Calculated results with some random noise added

cubic Y2O3 (space group Ia-3, No. 206), pair made of Ge on the Y site and the O vacancy by approximate DFT-HSE06 => charge-state transition level (+/-) referenced to the VBM 4.63 eV
wurtzite GaN, pair made of Sc on the Ga site and the N vacancy by approximate DFT-HSE06 => pairing energy for n-type limit, EF = Ec (positive = bound) 0.6 eV
cubic Sc2O3, pair made of N on the O site and Zr on the Sc site by approximate DFT-HSE06 => pairing energy for N_O[2+] + Zr_Sc[+] → (N_O-Zr_Sc)[3+] (positive = bound) -0.51 eV
GeO2 (space group P42/mnm), Hf migration by the interstitial mechanism, rutile, charge +4 by approximate DFT-r2SCAN (remark: In r2SCAN a form with the displaced host atom further from the guest, or the host further rearranged, lies up to 0.7 eV below the lowest compact form) => ΔEm ([0 0 1] direction) 1.71 eV
alpha-Al2O3, pair made of Ge on the Al site and the Al vacancy by approximate DFT-HSE06 (remark: Ge_Al–v_Al(+2) can rearrange into a lower defect; the host may rearrange around Ge_Al–v_Al(+2); Ge_Al–v_Al can rearrange into a lower defect; the host may rearrange around v_Al(+1); v_Al can rearrange into a lower defect) => pairing energy for Ge_Al[+] + V_Al[+] → (Ge_Al-V_Al)[2+] (positive = bound) 0.57 eV
ferroelectric orthorhombic HfO2, pair made of Zr on the Hf site and the O vacancy by approximate DFT-HSE06 => pairing energy for Zr_Hf[0] + V_O[-] → (Zr_Hf-V_O)[-] (positive = bound) 0.24 eV
ordered Hf0.5Zr0.5O2 (space group Pc, No. 7), pair made of Al on the Zr site and Y on the Hf site, alloy in an ordered configuration by approximate DFT-HSE06 => charge-state transition level (0/2-) referenced to the VBM 1.41 eV
α-quartz SiO2 (space group P3221), Ge on Si's site next to a vacancy of Si by approximate DFT-HSE06 (remark: Ge_Si–v_Si(-2) can rearrange into a lower defect; Ge_Si–v_Si(-2) may not be converged; Ge_Si–v_Si(-4) has rearranged away from the named sites; Ge_Si–v_Si(-4) may not be converged; Ge_Si–v_Si can rearrange into a lower defect) => charge-state transition level (2-/4-) referenced to the VBM 5.44 eV
zincblende Si0.5Ge0.5, pair made of the Si vacancy and a F interstitial defect, alloy in an ordered configuration by approximate DFT-HSE06 (remark: v_Si–F_i(0) can rearrange into a lower defect; F_i(+1) can rearrange into a lower defect; F_i can rearrange into a lower defect) => pairing energy for V_Si[-] + F_i[+] → (V_Si-F_i)[0] (positive = bound) 1.92 eV
monoclinic ZrO2 (space group P21/c, No. 14), pair made of F on the O site and Ga on the Zr site by approximate DFT-HSE06 => pairing energy for EF = Ev + Eg/2 (positive = bound) 0.9 eV
2H-AlN, pair made of the N vacancy and a H interstitial defect by approximate DFT-HSE06 (remark: at or just beyond a band edge in HSE06) => charge-state transition level (2-/3-) referenced to the VBM 5.54 eV
β-Ga2O3, pair made of the Ga vacancy and the O vacancy by approximate DFT-HSE06 (remark: a lower state of v_Ga–v_O(+2) may be missing; v_Ga–v_O can rearrange into a lower defect; v_Ga can rearrange into a lower defect) => pairing energy for V_Ga[0] + V_O[2+] → (V_Ga-V_O)[2+] (positive = bound) 2.23 eV
C1 Si1 (space group P63mc, No. 186), Cr diffusing interstitially, 4H, neutral charge state by approximate DFT-r2SCAN (remark: At the highest saddle the closed shell isn't the lowest electronic state; If the spin changes on the way, to 2 unpaired electrons, the barrier in r2SCAN in the smaller cell could be as low as 3.01 eV; If the spin changes on the way, to 4 unpaired electrons, the barrier in r2SCAN could be as low as 2.60 eV; If the spin changes on the way, to 4 unpaired electrons, the barrier in HSE06 could be as low as 2.50 eV) => barrier to migration along the (0 0 1) plane 3.57 eV
InGaZnO4 (space group P2/m), N on O's site next to N on O's site, an ordered alloy by approximate DFT-HSE06 => pairing energy for N_O[0] + N_O[+] → (N_O-N_O)[+] (positive = bound) 1.73 eV
Te1 Zn1 (space group F-43m, No. 216), Li–vacancy pair moving on the Zn sublattice, zinc-blende, 3- charge state by approximate DFT-r2SCAN (remark: The guest and the vacancy have formal charges of one sign, so they may repel, and be kept together only by the definition) => migration barrier in all three dimensions 1.11 eV